These calculated values have been blurred a little, so none is exact

The Al_Hf-In_Hf complex in monoclinic HfO2 was studied in approximate HSE06 (remark: the host may rearrange around Al_Hf–In_Hf(0)), where its 0/-2 thermodynamic level below the CBM equals 4.55 eV.